# Estimates from a network trained on simulations for materials that may not exist

ML-DFT-HSE06 run on Y3Hf(PO4)4 [P1], Hf on the Y site (Hf(Y)) (remark: further charges may be stable) finished: E(0/-1) - E_VBM = 2.79 eV
ML-DFT-r2SCAN run on Si0.85Al0.15O1.42N0.33 glass (remark: a learned potential made the glass) finished: energy of formation = -2.50 eV/atom
ML-r2SCAN+rVV10 run on NbS2 [P1], neutral Nb vacancy, Nb-rich finished: defect formation enthalpy ΔHf = 5.64 eV
ML-DFT-r2SCAN run on SrSc4Sn2(221) [P42/mnm] finished: surface energy = 1.02 J/m²
ML-DFT-r2SCAN run on KBaMg2AgAs3(0001) [P63mc] finished: surface energy = 0.44 J/m²
ML-r2SCAN with HSE06 band edges run on TaS2/3C-SiC(100) interface (remark: this method failed a lab check) finished: electron barrier height = 0.02 eV
ML-RPBE run on ClC2(10-10) [P63/mmc] finished: RPBE ΔE_ads(*H) = 0.70 eV
ML-DD-RSH-CAM run on Ag3TaS4 [P-43m], interstitial Ag (remark: further charges may be stable) finished: E(+1/0) - E_VBM = 2.79 eV